Machine-learning estimates, not calculations

Calculations on cubic SrMg(100) with a rhombohedral Zr3O(10-11) overlayer with estimated r2SCAN+rVV10 yield a work of separation of 2 J/m^2. Calculations on monoclinic zinc tungstate (010) with a cubic thorium(110) overlayer with estimated r2SCAN+rVV10 (remark: this method failed a lab check: work of separation) yield a work of separation of 1.8 J/m^2. Calculations on tungsten(100) (Im-3m) with a hexagonal SrPd5(10-10) overlayer with estimated r2SCAN+rVV10 yield a work of separation of 5 J/m^2. Calculations on P63/mmc Ru(10-11) on Pnma HfSi(210) with estimated r2SCAN+rVV10 yield a work of separation of 5.1 J/m^2. Calculations on cubic boron arsenide (110) with an orthorhombic barium germanate (001) overlayer with estimated r2SCAN+rVV10 yield a work of separation of 0.7 J/m^2. Calculations on Pm-3m MgAu(110) on Cmcm TiSi2(010) with estimated r2SCAN+rVV10 yield a work of separation of 2.1 J/m^2. With estimated r2SCAN+rVV10, we obtain for P42/m PdS(101) on F-43m TbNiSb(110) a work of separation of 2.3 J/m^2. With estimated r2SCAN+rVV10, we obtain for P6222 NbGe2(10-10) on Pnna GeAsSe(001) (remark: this method failed a lab check: work of separation) a work of separation of 1.2 J/m^2. With estimated r2SCAN+rVV10, we obtain for Pm-3n Nb3Pt(110) on Pnma HfSi(001) a work of separation of 3.6 J/m^2. With estimated r2SCAN+rVV10, we obtain for cubic copper(110) with a cubic NdCd(110) overlayer a work of separation of 2.6 J/m^2. With estimated r2SCAN+rVV10, we obtain for cubic calcium(111) with a cubic lithium(110) overlayer a work of separation of 1 J/m^2. Calculations on Pm-3m SrHg(111) on Pm-3m Pd3Sn(100) with estimated r2SCAN+rVV10 yield a work of separation of 2.5 J/m^2. Calculations on hexagonal Nb3S4(10-10) with an orthorhombic scandium monosilicide (010) overlayer with estimated r2SCAN+rVV10 yield a work of separation of 1.6 J/m^2. Calculations on C2/m Ni3Sn4(100) on R-3m Ba2NF(10-14) with estimated r2SCAN+rVV10 (remark: this method failed a lab check: work of separation) yield a work of separation of 1.8 J/m^2. Calculations on cubic argon(100) with an orthorhombic zirconium monogermanide (110) overlayer with estimated r2SCAN+rVV10 (remark: this method failed a lab check: work of separation) yield a work of separation of 0.1 J/m^2. Calculations on P4/nmm LaOF(100) on Pnma MoO3(100) with estimated r2SCAN+rVV10 yield a work of separation of 0.5 J/m^2.